crystal, symmetry, functional, E_form [eV atom⁻¹]
monoclinic Ag1 Au4 Ba7, #8, ML-r2SCAN meta-GGA, -0.57